Neural-network predictions for materials that may not exist.

We ran ML-r2SCAN on GaFeLa$_{3}$Se$_{7}$ (P6$_{3}$) and found that its longitudinal wave velocity is 3.76 km s⁻¹.
When Sn$_{4}$In$_{15}$Mg (P1) is calculated with ML-r2SCAN, the longitudinal wave velocity is 2.65 km s⁻¹.
We ran ML-r2SCAN+U on Mn2(BO3)F (Pnma) and found that its longitudinal wave velocity is 6.62 km s⁻¹.
When Sn$_{3}$RbTe$_{4}$ (Cmmm) is calculated with ML-r2SCAN+rVV10, the longitudinal wave velocity is 3.14 km s⁻¹.